At the ML-r2SCAN+rVV10 level, WSi2N4 monolayer/ZrN(100) shows an unrelaxed work of separation W_sep of 0.61 J/m².
At the ML-r2SCAN+rVV10 level, amorphous Hf0.62Si0.23Na0.15O1.775 (remark: a learned potential made the glass) shows an energy of formation of -3.41 eV/atom.
At the ML-r2SCAN+rVV10 with HSE06 band edges level, InSe monolayer/Mo(110) (remark: this method failed a lab check) shows a barrier height Φ_Bn of 1.00 eV.
According to ML-r2SCAN+rVV10, Pt2O2(SeO3) (space group Cmc21, #36) has an estimated E_g of 0.16 eV.
According to ML-r2SCAN+rVV10, Na20H30MnN16O4S2 (space group P-1, #2) has a bulk modulus B_0 of 26.1 GPa.
According to ML-r2SCAN+U, inverse spinel NiAl2O4 (space group P4122, #91) (absolute temperature 300 K) has a lattice thermal conductivity without isotope scattering of 38 W/mK.
At the ML-r2SCAN with HSE06 band edges level, the Si(110)/HfIr3 interface (remark: this method failed a lab check) shows a barrier height Φ_Bn of 0.55 eV.
According to ML-r2SCAN+rVV10, amorphous Y53La29Al18 oxide (remark: a learned potential made the glass) has a ρ of 5.21 g/cm3.
According to ML-r2SCAN meta-GGA, LaYIn2Te2O12 (space group P-31c, #163) (remark: without LO-TO splitting) has an ω_max(Γ) of 725 cm⁻¹.
According to ML-r2SCAN and r2SCAN+rVV10, BaCu2GeSeS3 (space group P1, #1) has a high-frequency dielectric constant ε_∞ of 6.31.
According to ML-r2SCAN meta-GGA, HfSnHg2B4O12 (space group P21212, #18) (remark: without LO-TO splitting) has an ω_max(Γ) of 1375 cm⁻¹.
According to ML-r2SCAN+rVV10, HgGaAs4 (space group F222, #22) has an estimated E_g of 0.06 eV.
At the ML-r2SCAN meta-GGA level, H6SiC3ONF5 (space group Pnma, #62) shows a bulk modulus B_0 of 13.0 GPa.
At the ML-HSE06 hybrid DFT level, B13H20N2O5 (space group C2/c, #15) shows an estimated E_g of 5.44 eV.
At the ML-r2SCAN meta-GGA level, the (30-34) surface of Ac3Ga6O14 (space group P321) shows a specific surface energy of 1.05 J/m².
At the ML model of a dielectric-dependent hybrid + spin-orbit coupling level, Ba0.5Sr0.5TiO3/CaHf0.5Ti0.5O3 on Ba0.5Sr0.5TiO3(001) (remark: this method failed a lab check) shows a conduction band offset ΔE_c (positive if lower in Ba0.5Sr0.5TiO3) of 1.02 eV.
According to ML-r2SCAN+rVV10, ordered Mg0.2Cd0.8Te0.2S0.8 (space group I-4, #82) has an effective mass of a hole (m*_h) of 1.03 m0.
At the ML-r2SCAN+rVV10 level, Ba6CoSn2 (space group Imm2) shows a G of 10.5 GPa.
At the ML-r2SCAN meta-GGA level, La4GaSe3 (space group Pmn21, #31) shows a bulk modulus B_0 of 62 GPa.
According to ML-r2SCAN+rVV10 with HSE06 band edges, β-Co(111) deposited on cubic Si(110) (remark: this method failed a lab check) has a barrier height Φ_Bn of 0.54 eV.
At the ML-r2SCAN meta-GGA level, LaMg4Zn8 (space group I4/mmm, #139) shows a G of 42.4 GPa.
At the ML-r2SCAN meta-GGA level, Th4TlGaGe7 (space group R3, #146) shows an estimated E_g of 0.00 eV.
At the ML-r2SCAN+U level, RbYF7 (space group P-1) shows a formation energy per atom of -2.73 eV/atom.
At the ML-HSE06+D3 level, Bi14Te13Se8 (space group R3, #146) shows an estimated E_g of 0.72 eV.
At the ML-RPBE level, a ZrWB3(131) slab (space group Cmcm, #63) shows an O adsorption energy (RPBE) of -1.57 eV.
According to ML-r2SCAN with HSE06's shift, amorphous La0.6Ti0.31Al0.09O1.655 (remark: a learned potential made the glass; this method failed a lab check) has an estimated band gap energy by the Tauc method of 4.71 eV.
At the ML-r2SCAN+rVV10 with HSE06 band edges level, Re(0001)/B2O3(01−11) (trigonal boria structure) shows a barrier height Φ_Bn of 3.37 eV.
At the ML-r2SCAN meta-GGA level, Ra3Ge2O7 (space group I4/mmm, #139) shows an effective mass of a hole (m*_h) of 2.45 m0.
According to ML-r2SCAN+rVV10, SnS2 monolayer/Au(100) has an unrelaxed work of separation W_sep of 0.76 J/m².
According to ML-r2SCAN meta-GGA, Ta3W2B12 (space group R-3m, #166) has a ρ(300 K) of 14.7 μΩ-cm.
According to ML-HSE06 hybrid DFT, Ag2TiF6 (space group P42/mnm, #136) has an estimated E_g of 4.15 eV.
At the ML-HSE06 hybrid DFT level, TiNbO3N (space group P21, #4) shows a static relative permittivity of 41.5.